Estimates, from a fitted model

Columns: ML-estimated longitudinal sound velocity [m/s]; ML-estimated Debye characteristic temperature [kelvin]
MnTi<sub>2</sub>O | 6878 499
Co<sub>5</sub>CdNb<sub>4</sub>La | 5040 302
Ag<sub>2</sub>O<sub>0.9</sub>Se<sub>0.1</sub> | 3403 151
Bi<sub>2</sub>K<sub>2</sub>TiMg | 2906 163
HfZr<sub>2</sub> | 4173 249
RbSbBr4 | 2121 120
Ni<sub>0.71</sub>Au<sub>0.29</sub> | 4439 299
AlGa | 4863 324
Mg1.95Zn0.05Si0.44Ge0.55P0.01 | 6613 499
Cu<sub>2.9</sub>Ag<sub>0.1</sub>SbSe<sub>4</sub> | 3923 235
Al<sub>1.6</sub>Ga<sub>0.4</sub>O<sub>3</sub> | 9506 837
Hf<sub>2</sub>BO | 5391 402
MoHfFe | 4798 315
Ag2Se0.79S0.21 | 3102 152
FeZnB2O5 | 6975 549
InSiO<sub>3</sub> | 6472 465
InK<sub>4</sub>BrCl<sub>6</sub> | 3180 181
Ba<sub>0.92</sub>Ni<sub>4</sub>Sb<sub>5.4</sub>Sn<sub>6.6</sub> | 4266 265
BaCs<sub>4</sub>N<sub>2</sub> | 2292 105
Rh3Pb2O2 | 3966 233
Bi<sub>2</sub>Zn<sub>3</sub> [P-3m1, no. 164] | 2831 155
Sr3Ti | 2948 150
Zr<sub>3</sub>C<sub>2</sub>Ge | 6939 560
As<sub>2</sub>FeNiSb<sub>2</sub> | 5026 349
Sc<sub>6</sub>HgTe<sub>2</sub> | 4605 277
Na2SiPbS4 | 3712 227
Hf3GeC2 | 5430 445
RbSb<sub>4</sub>Se<sub>6</sub> | 2712 164
Zn2.99Tb0.01Sb2 [P-3m1] | 3466 199
HgBa<sub>4</sub>P<sub>2</sub>Se<sub>2</sub> | 3433 187
Ru<sub>0.4</sub>Co<sub>0.6</sub> | 5991 475
Gd<sub>0.04</sub>Yb<sub>0.96</sub>Sb<sub>2</sub>S<sub>4</sub> | 3501 219